Properties predicted by machine learning for real and hypothetical materials (not first-principles results)

PaPuSe₄ in F222
functional: ML-r2SCAN+rVV10
μ0M: 0.371 T

SiMo₂As₄O₁₃ in P2₁, absolute temperature 300 K
functional: ML-r²SCAN
median phonon group velocity (heat-carrying modes): 2.31 km s⁻¹